Machine-learning estimates, not calculations

Q: What does ML-HSE06 give for an In–F defect pair (In(P)–F(P)) in indium phosphide?
A: The complex binding energy (> 0 is attractive) for n-type limit, E_F = E_c is 0.92 eV.

Q: What does ML-predicted HSE06 give for a Mn–Si defect pair (Mn(i)–Si(Ge)) in germanium?
A: The complex binding energy (> 0 is attractive) for (Si(Ge)–Mn(i))^{+1} from Si(Ge)^{0} + Mn(i)^{+1} is 0.13 eV.

Task: estimate the estimated HSE06 result for a Se–Ge defect pair (Se(N)–Ge(Al)) in aluminum nitride.
Answer: complex binding energy (> 0 is attractive) for p-type limit, E_F = E_v -0.63 eV

Q: What does surrogate HSE06 give for a W–Si defect pair (W(Ga)–Si(Ga)) in gallium nitride?
A: The complex binding energy (> 0 is attractive) for (Si(Ga)–W(Ga))^{+1} from Si(Ga)^{+1} + W(Ga)^{0} is 0.1 eV.

Q: What does estimated HSE06 give for Si on B's site next to interstitial Ni in h-BN (space group P63/mmc)?
A: The complex binding energy (> 0 is attractive) for p-type limit, E_F = E_v is -1.36 eV.

Task: estimate the surrogate HSE06 result for Ti on In's site next to interstitial Li in bixbyite In2O3 (space group Ia-3).
Answer: complex binding energy (> 0 is attractive) for neutral pair from neutral constituents -0.24 eV

Task: estimate the ML-HSE06 result for a Si–N defect pair (Si(i)–N(i)) in silicon.
Answer: complex binding energy (> 0 is attractive) for (N(i)–Si(i))^{-1} from N(i)^{-1} + Si(i)^{0} 2.8 eV

Task: estimate the surrogate HSE06 result for an In–As defect pair (In(C)–As(Si)) in 4H-silicon carbide.
Answer: complex binding energy (> 0 is attractive) for neutral pair from neutral constituents 2.61 eV

Q: What does ML-predicted HSE06 give for a C–Al defect pair (C(Ga)–Al(Ga)) in monoclinic gallium oxide?
A: The complex binding energy (> 0 is attractive) for (Al(Ga)–C(Ga))^{+2} from Al(Ga)^{0} + C(Ga)^{+2} is 0.06 eV.

Q: What does surrogate HSE06 give for a Sn–F defect pair (Sn(Al)–F(O)) in α-alumina (space group R-3c, No. 167)?
A: The complex binding energy (> 0 is attractive) for (F(O)–Sn(Al))^{0} from F(O)^{+1} + Sn(Al)^{-1} is 1.39 eV.

Task: estimate the surrogate HSE06 result for a Ni–F defect pair (Ni(Zr)–F(O)) in monoclinic zirconia (space group P21/c, No. 14).
Answer: complex binding energy (> 0 is attractive) for (F(O)–Ni(Zr))^{0} from F(O)^{+1} + Ni(Zr)^{-1} 0.55 eV

Q: What does ML-predicted HSE06 give for a vacancy–Nb defect pair (V(Ge)–Nb(Ge)) in α-quartz germanium dioxide (space group P3121, No. 152)?
A: The complex binding energy (> 0 is attractive) for (Nb(Ge)–V(Ge))^{0} from Nb(Ge)^{+1} + V(Ge)^{-1} is 3.09 eV.

Task: estimate the estimated HSE06 result for an O–Mg defect pair (O(i)–Mg(Zn)) in IGZO (space group P2/m, No. 10) (alloy with ordered site occupancy).
Answer: complex binding energy (> 0 is attractive) for neutral pair from neutral constituents 0.16 eV

Q: What does ML-estimated HSE06 give for a vacancy–Te defect pair (V(Hf)–Te(O)) in baddeleyite-type hafnium oxide?
A: The complex binding energy (> 0 is attractive) for (Te(O)–V(Hf))^{-4} from Te(O)^{0} + V(Hf)^{-4} is 2.5 eV.

Task: estimate the ML-HSE06 result for a vacancy–Sn defect pair (V(N)–Sn(Si)) in beta-silicon nitride (space group P63/m, No. 176).
Answer: complex binding energy (> 0 is attractive) for p-type limit, E_F = E_v 0.86 eV

Task: estimate the surrogate HSE06 result for a Mg–Li defect pair (Mg(Ca)–Li(Ca)) in cubic calcium fluoride.
Answer: complex binding energy (> 0 is attractive) for (Li(Ca)–Mg(Ca))^{-1} from Li(Ca)^{-1} + Mg(Ca)^{0} 0.17 eV

Task: estimate the surrogate HSE06 result for a Cl–Y defect pair (Cl(i)–Y(Sn)) in tetragonal rutile tin dioxide.
Answer: complex binding energy (> 0 is attractive) for (Y(Sn)–Cl(i))^{0} from Y(Sn)^{-1} + Cl(i)^{+1} 0.95 eV

Q: What does ML-predicted HSE06 give for a S–Hf defect pair (S(O)–Hf(Si)) in alpha-quartz silica?
A: The complex binding energy (> 0 is attractive) for n-type limit, E_F = E_c is 1.11 eV.

Task: estimate the ML-HSE06 result for a H–La defect pair (H(i)–La(Al)) in rhombohedral perovskite lanthanum aluminate.
Answer: complex binding energy (> 0 is attractive) for (La(Al)–H(i))^{+3} from La(Al)^{+2} + H(i)^{+1} 0.12 eV

Task: estimate the estimated HSE06 result for Li on Ge's site next to a vacancy of Si in zinc-blende SiGe (space group F-43m) (an ordered alloy).
Answer: complex binding energy (> 0 is attractive) for neutral pair from neutral constituents 2 eV

Q: What does ML-HSE06 give for Ge on Mo's site next to interstitial F in 2H-MoS2 (space group P63/mmc)?
A: The complex binding energy (> 0 is attractive) for E_F = E_v + E_g/2 is -0.23 eV.

Q: What does estimated HSE06 give for a H–Li defect pair (H(i)–Li(Hf)) in ordered Hf0.5Zr0.5O2 (space group Pc, No. 7) (alloy with ordered site occupancy)?
A: The complex binding energy (> 0 is attractive) for (Li(Hf)–H(i))^{-4} from Li(Hf)^{-3} + H(i)^{-1} is 0.01 eV.

Task: estimate the ML-predicted HSE06 result for Be on Zn's site next to a vacancy of O in wurtzite ZnO (space group P63mc).
Answer: complex binding energy (> 0 is attractive) for p-type limit, E_F = E_v 0.52 eV

Q: What does ML-estimated HSE06 give for a C–Be defect pair (C(O)–Be(Si)) in hafnon (hafnium silicate)?
A: The complex binding energy (> 0 is attractive) for (Be(Si)–C(O))^{0} from Be(Si)^{-2} + C(O)^{+2} is 3.21 eV.